Task: estimate the ML-r2SCAN result for a dilute Zr solute in Sc [Im-3m].
Answer: solution enthalpy referenced to the pure solute element 0.40 eV